Calculated results with some random noise added

crystal  space group  case  method  binding energy (positive if they attract) (C_O(-2) + Nb_Hf(+1) → C_O–Nb_Hf(-1)) [eV]
monoclinic HfO2  P21/c  Nb_Hf substitutional defect and the C_O substitutional defect on neighbouring sites  approximate HSE06  1.11